Every entry in this file is a machine-learned estimate of what the listed functional would return, not a calculated or measured result. Some random noise has been added.

For reference, the ML-HSE pair binding energy for neutral defects (positive = bound) for the O_i-Au_i associate in fluorite calcium fluoride is 2.71 eV.
For reference, the ML-r²SCAN interfacial work of separation for Ti-terminated TiB2 (0001) (aluminium diboride structure) coated with Al (111), with Mn at an areal density of 9.0 nm^-2 at the boundary (remark: not checked against measurements) is 4.85 J/m².
Note that the ML-r²SCAN bulk-to-interface transfer energy (dopant energy at the best interface site minus that in the semiconductor) for interstitial Mn at the a-In0.9P0.1O1.6/Si (001) interface (remark: an idealized interface; a learned potential made the glass) is about 0.2 eV.
The short answer is that the ML-r²SCAN interface segregation energy (lowest-energy interface site minus semiconductor bulk site) for the V (bcc)/SiGe (110) heterointerface hosting an extra Nb atom between lattice sites (remark: an idealized interface) is -2.92 eV.
Modelling Cr (110)/Si2N2O (110) (sinoite structure) with a sheet density of 9.2e14 B atoms per cm² between film and substrate (remark: not checked against measurements) with ML-r²SCAN, one finds that the relaxed separation energy per unit area is 2.24 J/m².
Based on ML-HSE, the E$_{bind}$ for neutral defects (positive = bound) for a Re substitutional next to the Nb interstitial (Re$_{\mathrm{Si}}$–Nb$_{\mathrm{i}}$) in Si is estimated at about 2.03 eV.
Using ML-r²SCAN, we find that the work of separation for the Cr (110)/ZrO2 (111) (baddeleyite structure) interface with B at an areal density of 12.1 nm^-2 (remark: not checked against measurements) is about 1.3 J/m².
ML-HSE puts the pair binding energy (positive = bound) for neutral pair from neutral constituents for the barium-tungsten pair (Ba_Ge–W_i) in zinc-blende SiGe (No. 216, chemically ordered alloy) at 2.5 eV.
The ML-r²SCAN data give the segregation energy (final minus initial energy as the dopant leaves the semiconductor interior for the best interface site) for one Sb atom in place of a host Si atom placed at the HfGe2-on-Si (001) interface (remark: an idealized interface) as about -1.07 eV.
Using ML-HSE, we find that the binding energy Eb (positive = bound) for neutral defects for Sc on Ge's site next to Se on Si's site in zinc-blende SiGe (F-43m, an ordered alloy) is about 2.3 eV.
